Estimated by a model fitted to DFT

Crystal & Theory & Remark & Result \\
\hline
I4/mmm WSi2(110) on C2/m As2Te3(001) & ML-r²SCAN+rVV10 & this method failed a lab check: work of separation & work per unit area to separate the interface into two free surfaces 1.43 J m-2 \\
P-6m2 ZrTe(10-11) grown on P-6m2 InSe(0001) & ML-r²SCAN+rVV10 & this method failed a lab check: work of separation & work per unit area to separate the interface into two free surfaces 1.22 J m-2 \\
P-6m2 NbN(10-11) grown on Fm-3m ThSe(100) & ML-r²SCAN+rVV10 & - & work per unit area to separate the interface into two free surfaces 2.04 J m-2 \\
Im-3m Ta(100) grown on Pm-3m TiRe(100) & ML-r²SCAN+rVV10 & - & work per unit area to separate the interface into two free surfaces 5.73 J m-2 \\
P6_3/mmc PtSb(10-10) grown on P6/mmm LaCu2(10-11) & ML-r²SCAN+rVV10 & - & work per unit area to separate the interface into two free surfaces 2.27 J m-2 \\
P2_1/m Pt6Si5(001) grown on Pm-3m VIr3(111) & ML-r²SCAN+rVV10 & - & work per unit area to separate the interface into two free surfaces 4.25 J m-2 \\
Os(0001) on V-ended V2AlC(0001) (211 MAX structure) & ML-r²SCAN+rVV10 & this method has passed no lab check, and failed one on pairs that react & reversible work per unit area to separate the interface into two free surfaces 6.23 J m-2 \\
Pm-3m FeCo(110) grown on P6/mmm TaB2(0001) & ML-r²SCAN+rVV10 & - & work per unit area to separate the interface into two free surfaces 5.35 J m-2 \\
F-43m BeS(110) grown on F-43m LiAlSi(110) & ML-r²SCAN+rVV10 & - & work per unit area to separate the interface into two free surfaces 0.38 J m-2 \\
Pm-3m NbO(100) grown on P4/nmm ZrS(001) & ML-r²SCAN+rVV10 & - & work per unit area to separate the interface into two free surfaces 1.63 J m-2 \\
Pbam Y4C5(110) grown on Pnma Sr3SiO(010) & ML-r²SCAN+rVV10 & this method failed a lab check: work of separation & work per unit area to separate the interface into two free surfaces 1.41 J m-2 \\
P4/nmm HfSiS(001) grown on Cmcm VB(010) & ML-r²SCAN+rVV10 & - & work per unit area to separate the interface into two free surfaces 2.28 J m-2 \\
P63/mmc Sm(0001) on I4/mmm La2BiO2(103) & ML-r²SCAN+rVV10 & - & work per unit area to separate the interface into two free surfaces 1.8 J m-2 \\
P4_2/mnm ZnF2(110) grown on Fm-3m CdF2(110) & ML-r²SCAN+rVV10 & - & work per unit area to separate the interface into two free surfaces 0.8 J m-2 \\
Fd-3m PrPt2(100) grown on Fm-3m CaS(100) & ML-r²SCAN+rVV10 & this method failed a lab check: work of separation & work per unit area to separate the interface into two free surfaces 1.22 J m-2 \\
Fd-3m PrPt2(110) on Pnma GdGaO3(001) & ML-r²SCAN+rVV10 & this method failed a lab check: work of separation & work per unit area to separate the interface into two free surfaces 2.15 J m-2 \\
Pnma MoO3(100) on I41/a SrMoO4(001) & ML-r²SCAN+rVV10 & - & work per unit area to separate the interface into two free surfaces 0.53 J m-2 \\
Li(110) on ZrO2(001) (baddeleyite structure) & ML-r²SCAN+rVV10 & this method failed a lab check: a work of adhesion's change between two substrates & reversible work per unit area to separate the interface into two free surfaces 1.47 J m-2 \\
P4/mmm MnIr(112) grown on P4/mmm MnPt(001) & ML-r²SCAN+rVV10 & - & work per unit area to separate the interface into two free surfaces 4.02 J m-2 \\
P4_2/nmc Nb4O5(100) grown on P-6m2 GaSe(0001) & ML-r²SCAN+rVV10 & this method failed a lab check: work of separation & work per unit area to separate the interface into two free surfaces 0.72 J m-2 \\
I4mm BaSrTi2O6(100) [perovskite (110)] grown on Cmc2_1 Bi2GeO5(110) & ML-r²SCAN+rVV10 & - & work per unit area to separate the interface into two free surfaces 1.12 J m-2 \\
Fd-3m LiGa(111) grown on P6_3/mmc V2AlC(0001) & ML-r²SCAN+rVV10 & - & work per unit area to separate the interface into two free surfaces 2.85 J m-2 \\
Pmmn Cu3Al(021) grown on Pmc2_1 AlInN2(010) [wurtzite (10-10)] & ML-r²SCAN+rVV10 & this method failed a lab check: work of separation & work per unit area to separate the interface into two free surfaces 2.08 J m-2 \\
R-3m Ca2Pt3O8(0001) on R-3m RbErO2(0001) & ML-r²SCAN+rVV10 & - & work per unit area to separate the interface into two free surfaces 0.81 J m-2 \\
Im-3m V(100) on P-6m2 WC(10-11) & ML-r²SCAN+rVV10 & - & work per unit area to separate the interface into two free surfaces 5.49 J m-2 \\
Pm-3m Cu3Au(110) grown on P-4m2 CdZnTe2(100) [zincblende (110)] & ML-r²SCAN+rVV10 & this method failed a lab check: work of separation & work per unit area to separate the interface into two free surfaces 1.34 J m-2 \\
P4/mmm CoPt(001) grown on Fm-3m ScSe(100) & ML-r²SCAN+rVV10 & - & work per unit area to separate the interface into two free surfaces 2.64 J m-2 \\
I4/mcm Fe2B(001) grown on Pm-3m TmIn3(100) & ML-r²SCAN+rVV10 & - & work per unit area to separate the interface into two free surfaces 3.05 J m-2 \\
P6_3/mmc Ru(0001) grown on Fd-3m Bi2Ir2O7(100) & ML-r²SCAN+rVV10 & - & work per unit area to separate the interface into two free surfaces 1.96 J m-2 \\
I4/mcm Ta2Ni(211) grown on P6_3/mmc CuS(0001) & ML-r²SCAN+rVV10 & - & work per unit area to separate the interface into two free surfaces 4.19 J m-2 \\
Cmcm Y3Ge4(001) on Cmcm InPO4(011) & ML-r²SCAN+rVV10 & this method failed a lab check: work of separation & work per unit area to separate the interface into two free surfaces 1.89 J m-2 \\
Fm-3m Au(111) grown on Pm-3n Cr3Si(111) & ML-r²SCAN+rVV10 & - & work per unit area to separate the interface into two free surfaces 3.4 J m-2 \\